Estimates from a network trained on simulations (not calculations).

amorphous Au76Sc15B9 oxide
functional: ML-r²SCAN+rVV10
remark: a learned potential made the glass
elastic modulus: 59 GPa

amorphous In30Se63Zr7
functional: ML-r²SCAN+rVV10
remark: a learned potential made the glass
elastic modulus: 34 GPa

Y0.73Zr0.22Si0.05O1.635 glass
functional: ML-r²SCAN+rVV10
remark: a learned potential made the glass
elastic modulus: 118 GPa

amorphous Al61Ga26Ta13 oxide
functional: ML-r²SCAN+rVV10
remark: a learned potential made the glass
elastic modulus: 137 GPa

amorphous Sn41Si29Zr17Ga13 oxide
functional: ML-r²SCAN+rVV10
remark: a learned potential made the glass
elastic modulus: 102 GPa

Sn0.67Zn0.13Ge0.11In0.09O1.825 glass
functional: ML-r²SCAN+rVV10
remark: a learned potential made the glass
elastic modulus: 118 GPa

amorphous Ge37S23Te27Se13
functional: ML-r²SCAN+rVV10
remark: a learned potential made the glass
elastic modulus: 22 GPa

C27H6Ta67 glass (2.329 g/cm3)
functional: ML-r²SCAN+rVV10
remark: a learned potential made the glass
elastic modulus: 237 GPa

amorphous Fe69B21Ni10
functional: ML-r2SCAN
remark: a learned potential made the glass; the modulus is about 15% above a fully relaxed glass's
elastic modulus: 174 GPa

amorphous As39Te41Se20
functional: ML-r²SCAN+rVV10
remark: a learned potential made the glass
elastic modulus: 18 GPa

Ta0.56B0.36Hf0.08O2.1 glass
functional: ML-r²SCAN+rVV10
remark: a learned potential made the glass
elastic modulus: 78 GPa

As62S14Sb15Te9 glass
functional: ML-r²SCAN+rVV10
remark: a learned potential made the glass
elastic modulus: 26 GPa